Estimated by a model fitted to DFT

According to ML-r2SCAN+rVV10, TiN (001) on top of rutile-structured RuO$_2$ (100) (remark: this method has passed no lab check, and failed one on pairs that react) has a work of separation W$_{sep}$ of 2.57 J/m².
According to ML-r2SCAN+rVV10, F$\bar{4}$3m AlAs (110) on top of Pnma BeAl$_2$O$_4$ (101) has a work of separation W$_{sep}$ of 1.14 J/m².
At the ML-r2SCAN+rVV10 level, Sn (100) on top of TiAl-terminated antiperovskite-structured Ti$_3$AlC (111) (remark: this method has passed no lab check, and failed one on pairs that react) shows a work of separation W$_{sep}$ of 2.71 J/m².
According to ML-r2SCAN+rVV10, Fm$\bar{3}$m Ni (111) on top of P6$_3$mc GaN (0001)A (remark: this method failed a lab check: work of separation) has a work of separation W$_{sep}$ of 3.42 J/m².
At the ML-r2SCAN+rVV10 level, P$\bar{3}$m1 Sb$_2$Te (0001) on top of P6$_3$/mmc MoSe$_2$ (0001) (remark: this method failed a lab check: work of separation) shows a work of separation W$_{sep}$ of 0.29 J/m².
At the ML-r2SCAN+rVV10 level, Fd$\bar{3}$m ZrMo$_2$ (110) on top of Pnma YF$_3$ (010) (remark: this method failed a lab check: work of separation) shows a work of separation W$_{sep}$ of 1.04 J/m².
According to ML-r2SCAN+rVV10, I4/mmm Ba$_2$ZnN$_2$ (101) on top of R$\bar{3}$m BaTiF$_6$ (01$\bar{1}$2) has a work of separation W$_{sep}$ of 0.52 J/m².
According to ML-r2SCAN+rVV10, Pm$\bar{3}$m LaPd$_3$ (111) on top of Cmmm BiTi$_8$O$_7$ (010) has a work of separation W$_{sep}$ of 1.96 J/m².
According to ML-r2SCAN+rVV10, Ni(111) on Al-ended Nb2AlC(0001) (211 MAX structure) (remark: this method has passed no lab check, and failed one on pairs that react) has a work of separation W$_{sep}$ of 4.54 J/m².
According to ML-r2SCAN+rVV10, Cmcm BaPd(010) on P63mc CdSe(10-10) (remark: this method failed a lab check: work of separation) has a work of separation W$_{sep}$ of 1.41 J/m².
According to ML-r2SCAN+rVV10, R-3m RbYS2(0001) on F-43m InP(111)A has a work of separation W$_{sep}$ of 0.26 J/m².
According to ML-r2SCAN+rVV10, Pm$\bar{3}$m TbZn (110) on top of R$\bar{3}$m RbTmO$_2$ (10$\bar{1}$4) (remark: this method failed a lab check: work of separation) has a work of separation W$_{sep}$ of 1.44 J/m².
At the ML-r2SCAN+rVV10 level, Pm$\bar{3}$m ThTe (110) on top of F$\bar{4}$3m BeS (110) (remark: this method failed a lab check: work of separation) shows a work of separation W$_{sep}$ of 0.64 J/m².
According to ML-r2SCAN+rVV10, Pm$\bar{3}$m MgAu (100) on top of I4/mmm Pa (110) has a work of separation W$_{sep}$ of 2.97 J/m².
At the ML-r2SCAN+rVV10 level, P4/mmm TiAlN2(110) [rock salt (100)] on Pm-3m CoGa(110) shows a work of separation W$_{sep}$ of 2.03 J/m².
At the ML-r2SCAN+rVV10 level, Ca (001) on top of ZrO$_2$ ($\bar{1}$11) (baddeleyite type) (remark: this method failed a lab check: a work of adhesion's change between two substrates) shows a work of separation W$_{sep}$ of 1.31 J/m².
At the ML-r2SCAN+rVV10 level, CuAu(101) on TiN(001) (rock salt structure) (remark: this method has passed no lab check, and failed one on pairs that react) shows a work of separation W$_{sep}$ of 1.63 J/m².
At the ML-r2SCAN+rVV10 level, Pn$\bar{3}$m Ag$_2$O (110) on top of Fm$\bar{3}$m CdF$_2$ (110) shows a work of separation W$_{sep}$ of 1.07 J/m².
According to ML-r2SCAN+rVV10, Fm$\bar{3}$m Ni (100) on top of P4$_2$/m PdS (001) (remark: this method failed a lab check: work of separation) has a work of separation W$_{sep}$ of 2.92 J/m².
According to ML-r2SCAN+rVV10, P4/mmm TiAl (001) on top of Cmc2$_1$ Sr$_2$Nb$_2$O$_7$ (010) (remark: this method failed a lab check: work of separation) has a work of separation W$_{sep}$ of 2.47 J/m².
According to ML-r2SCAN+rVV10, Pm$\bar{3}$m NdHg (100) on top of P$\bar{3}$m1 CaI$_2$ (0001) (remark: this method failed a lab check: work of separation) has a work of separation W$_{sep}$ of 0.37 J/m².
At the ML-r2SCAN+rVV10 level, Cmcm YGe (111) on top of Cmcm NiB (010) shows a work of separation W$_{sep}$ of 2.45 J/m².
At the ML-r2SCAN+rVV10 level, R$\bar{3}$m NiBr$_2$ (0001) on top of Fm$\bar{3}$m PbSe (100) shows a work of separation W$_{sep}$ of 0.3 J/m².
According to ML-r2SCAN+rVV10, I4$_1$/amd Sn (101) on top of R$\bar{3}$c Fe$_2$O$_3$ (10$\bar{1}$1) (remark: this method failed a lab check: work of separation) has a work of separation W$_{sep}$ of 1.19 J/m².
According to ML-r2SCAN+rVV10, Fm-3m HfC(100) on Pm-3m MgAg(111) has a work of separation W$_{sep}$ of 1.87 J/m².
At the ML-r2SCAN+rVV10 level, Pm$\bar{3}$n W (111) on top of R$\bar{3}$m Ba$_2$NF (01$\bar{1}$2) (remark: this method failed a lab check: work of separation) shows a work of separation W$_{sep}$ of 1.35 J/m².
At the ML-r2SCAN+rVV10 level, P4$_2$/mnm TiO$_2$ (110) on top of F$\bar{4}$3m CuI (110) shows a work of separation W$_{sep}$ of 0.26 J/m².
According to ML-r2SCAN+rVV10, Im$\bar{3}$m Fe (110) on top of Fd$\bar{3}$m YPt$_2$ (100) has a work of separation W$_{sep}$ of 3.38 J/m².
At the ML-r2SCAN+rVV10 level, R$\bar{3}$m As (0001) on top of I4/mcm Fe$_2$B (211) shows a work of separation W$_{sep}$ of 1.25 J/m².
At the ML-r2SCAN+rVV10 level, Pbcn Mo$_2$C (010) on top of P6$_3$/mmc Ru (10$\bar{1}$0) shows a work of separation W$_{sep}$ of 5.17 J/m².
At the ML-r2SCAN+rVV10 level, Pnma BaBr2(100) on Pm-3m KHgF3(100) shows a work of separation W$_{sep}$ of 1.06 J/m².
At the ML-r2SCAN+rVV10 level, P4/mmm TiAl (001) on top of P6$_3$mc MoN (10$\bar{1}$1) shows a work of separation W$_{sep}$ of 5.04 J/m².